Ba$_4$As$_2$O(101) with a SiSe$_2$(110) overlayer was studied in ML-r²SCAN+rVV10 (remark: this method failed a lab check), where its interface separation energy equals 0.4 J/m2. BaTe$_2$(112) with an AgAlTe$_2$(101) overlayer was studied in ML-r²SCAN+rVV10 (remark: this method failed a lab check), where its interface separation energy equals 0.6 J/m2. PbZrO$_3$(100) with a ScSe(100) overlayer was studied in ML-r²SCAN+rVV10 (remark: this method failed a lab check), where its interface separation energy equals 0.8 J/m2. Within ML-r²SCAN+rVV10, P63/mmc Cd(0001) on R-3c GaF3(01-12) (remark: this method failed a lab check) is found to have an interface separation energy of 0.3 J/m2.